Surrogate-model predictions

We ran ML-predicted r2SCAN+rVV10 on an InAs(100)/PbF<sub>2</sub>(110) stack and found that its work of separation is 0.7 J/m².
When a hexagonal YSi<sub>2</sub>(10-11)/TaRu(111) stack is calculated with ML-predicted r2SCAN+rVV10, the work of separation is 3.78 J/m².
We ran ML-predicted r2SCAN+rVV10 on Fm-3m HfN(100) on P63/mmc Zr(10-10) and found that its work of separation is 2.9 J/m².
When a ScGe(001)/Na(100) stack is calculated with ML-predicted r2SCAN+rVV10, the work of separation is 0.85 J/m².
We ran ML-predicted r2SCAN+rVV10 on a cubic TaN(100)/LaBi(100) stack and found that its work of separation is 1.22 J/m².
When a PtCoO<sub>2</sub>(0001)/YbHg(110) stack is calculated with ML-predicted r2SCAN+rVV10, the work of separation is 4.36 J/m².
We ran ML-predicted r2SCAN+rVV10 on P63/mmc AlTi4N3(0001) on Fm-3m Rh2P(100) and found that its work of separation is 6.09 J/m².
We ran ML-predicted r2SCAN+rVV10 on the B-terminated MgB<sub>2</sub>(10−14)–V(110) interface (remark: this method has passed no lab check, and failed one on pairs that react) and found that its work of separation is 3.51 J/m².
We ran ML-predicted r2SCAN+rVV10 on a Mo<sub>2</sub>C(111)/NiF<sub>2</sub>(100) stack (remark: this method failed a lab check: work of separation) and found that its work of separation is 1.04 J/m².
We ran ML-predicted r2SCAN+rVV10 on Cmcm SrSn(001) on Fm-3m Cu(111) and found that its work of separation is 1.74 J/m².
We ran ML-predicted r2SCAN+rVV10 on the Nb<sub>2</sub>O<sub>5</sub>(100)–Ta(110) interface (remark: this method failed a lab check: a work of adhesion's change between two substrates) and found that its work of separation is 3.29 J/m².
We ran ML-predicted r2SCAN+rVV10 on a hexagonal C(0001)/SrHg(111) stack and found that its work of separation is 0.62 J/m².
When a Co<sub>2</sub>MnSn(110)/CoAl(110) stack is calculated with ML-predicted r2SCAN+rVV10, the work of separation is 3.91 J/m².
When R-3m RbPrSe2(10-14) on P213 FeSi(110) is calculated with ML-predicted r2SCAN+rVV10, the work of separation is 1.02 J/m².
We ran ML-predicted r2SCAN+rVV10 on R-3 Y6WO12(01-12) on Fm-3m NaH(100) and found that its work of separation is 0.99 J/m².
When a Bi(01-12)/LuPO<sub>4</sub>(110) stack is calculated with ML-predicted r2SCAN+rVV10 (remark: this method failed a lab check: work of separation), the work of separation is 0.29 J/m².
When a TiIr<sub>3</sub>(110)/hexagonal Co(0001) stack is calculated with ML-predicted r2SCAN+rVV10, the work of separation is 4.35 J/m².
When P4/mbm Ta3B2(110) on Fm-3m HgPo(100) is calculated with ML-predicted r2SCAN+rVV10, the work of separation is 2.78 J/m².
We ran ML-predicted r2SCAN+rVV10 on a Cu<sub>3</sub>Au(110)/Ni<sub>3</sub>S<sub>2</sub>(10-11) stack and found that its work of separation is 1.93 J/m².
When the LaPO<sub>4</sub>(001)–K(110) interface is calculated with ML-predicted r2SCAN+rVV10 (remark: this method failed a lab check: a work of adhesion's change between two substrates), the work of separation is 0.61 J/m².
We ran ML-predicted r2SCAN+rVV10 on an Ag(110)/NbRu(101) stack and found that its work of separation is 2.58 J/m².
We ran ML-predicted r2SCAN+rVV10 on a tetragonal BaTiO<sub>3</sub>(100)/PrOCl(001) stack and found that its work of separation is 0.72 J/m².
When a Na(100)/TbAs(100) stack is calculated with ML-predicted r2SCAN+rVV10, the work of separation is 0.93 J/m².
We ran ML-predicted r2SCAN+rVV10 on a CoAl(110)/Mo(100) stack and found that its work of separation is 4.35 J/m².